Estimated by a model fitted to DFT

At the ML-r2SCAN+rVV10 level, rock-salt LuN(100) grown on orthorhombic PbBr2(100) shows a work of separation of 0.5 J/m².

According to ML-r2SCAN+rVV10, hexagonal Ti2AlC(0001) grown on orthorhombic YGe3(001) has a work of separation of 3.52 J/m².

At the ML-r2SCAN+rVV10 level, Fm-3m VN(100) on Immm CsS(101) (remark: this method failed a lab check: work of separation) shows a work of separation of 0.53 J/m².

At the ML-r2SCAN+rVV10 level, orthorhombic LaScO3(100) grown on cubic CaO(100) shows a work of separation of 1.07 J/m².

According to ML-r2SCAN+rVV10, Fm-3m SrS(100) on Fm-3m SrSe(100) has a work of separation of 1.1 J/m².

At the ML-r2SCAN+rVV10 level, tetragonal MoSi2(110) grown on tetragonal Ta2Si(101) shows a work of separation of 3.92 J/m².

At the ML-r2SCAN+rVV10 level, cubic ScAs(100) grown on cubic LaCd(110) shows a work of separation of 1.46 J/m².

According to ML-r2SCAN+rVV10, rhombohedral Ti5Al2C3(0001) grown on cubic ScS(100) has a work of separation of 2.4 J/m².

According to ML-r2SCAN+rVV10, rock-salt NdSb(100) grown on orthorhombic Nb5B6(010) has a work of separation of 2.67 J/m².

According to ML-r2SCAN+rVV10, Immm Li2PdO2(011) on R-3m CuGaO2(11-20) has a work of separation of 1.54 J/m².

At the ML-r2SCAN+rVV10 level, P63/mmc C(0001) on I-42d SiO2(101) (remark: this method failed a lab check: work of separation) shows a work of separation of 0.2 J/m².

At the ML-r2SCAN+rVV10 level, I41md NbP(103) on P-3m1 SiTe2(10-10) shows a work of separation of 1.05 J/m².

According to ML-r2SCAN+rVV10, trigonal HfSe2(0001) grown on tetragonal CuAlS2(101) has a work of separation of 0.23 J/m².

At the ML-r2SCAN+rVV10 level, orthorhombic IrSi(010) grown on hexagonal ZnO(0001)A (remark: this method failed a lab check: work of separation) shows a work of separation of 2.77 J/m².

At the ML-r2SCAN+rVV10 level, hexagonal Sm(0001) grown on tetragonal CuAl2(211) shows a work of separation of 2.63 J/m².

At the ML-r2SCAN+rVV10 level, hcp Er(0001) grown on monoclinic CoGe(001) shows a work of separation of 4.11 J/m².

According to ML-r2SCAN+rVV10, tetragonal Ta5Si3(211) grown on rhombohedral YOF(0001) (remark: this method failed a lab check: work of separation) has a work of separation of 0.83 J/m².

At the ML-r2SCAN+rVV10 level, rock-salt ThSe(100) grown on orthorhombic Sb2Se3(101) (remark: this method failed a lab check: work of separation) shows a work of separation of 1.13 J/m².

At the ML-r2SCAN+rVV10 level, hexagonal Nb3Se4(10-10) grown on cubic RhSi(100) shows a work of separation of 1.63 J/m².

According to ML-r2SCAN+rVV10, hexagonal Zr5Si3(10-10) grown on cubic Fe4N(100) has a work of separation of 4.42 J/m².

At the ML-r2SCAN+rVV10 level, a Pb(001) coating on C-terminated Ti3AlC(111) (remark: this method has passed no lab check, and failed one on pairs that react) shows a work of separation of 1.68 J/m².

At the ML-r2SCAN+rVV10 level, β-NaN3(01-12) grown on rhombohedral CaCN2(01-12) shows a work of separation of 0.77 J/m².

According to ML-r2SCAN+rVV10, Fm-3m Ca(100) on P4/nmm LaCuOS(001) (remark: this method failed a lab check: work of separation) has a work of separation of 2.63 J/m².

At the ML-r2SCAN+rVV10 level, fcc Pt(110) grown on cubic VN(100) shows a work of separation of 2.7 J/m².